YIr3B2 [#191] by ML-PBEsol → shear modulus 135 GPa
ZrGe (010) (Pnma) contact to Dy2O3 (110) (Ia-3) by ML-r²SCAN+rVV10 with HSE06 band edges (remark: this method failed a lab check; 4f levels left out) → electron barrier 1.38 eV
TmAsO4 [I41/amd] by ML-r2SCAN (remark: 4f levels left out) → predicted band gap 4.86 eV
Cs2KInCl6 (111) [#225] by ML-r²SCAN+rVV10 → ionization energy 5.80 eV
Fe4Mn3 [#166] by ML-r²SCAN, quasi-harmonic to first order → mean linear thermal expansion at 300 K by r2SCAN 14.0 10⁻⁶/K
Pm-3m RbAu(110) on R-3m SrNiF6(11-20) by ML-r²SCAN+rVV10 (remark: this method failed a lab check) → work of separation 1.45 J/m²
Sr2Zn3C3F11 [#65] by ML-r2SCAN → predicted band gap 0.00 eV
K4HfSnF12 [#176] by ML-r2SCAN → predicted band gap 6.62 eV
La6SiTe5 [C2/m], (110) surface by ML-r²SCAN+rVV10 → surface energy 0.93 J/m2
Cu14Sb3Pt4S [#12] by ML-r²SCAN+rVV10 → formation energy -0.10 eV/atom
BaBi2O4 [#227] by ML-HSE06 → predicted band gap 3.50 eV
ordered Hf0.5Zr4.5Zn [#123] by ML-r2SCAN → bulk modulus 95 GPa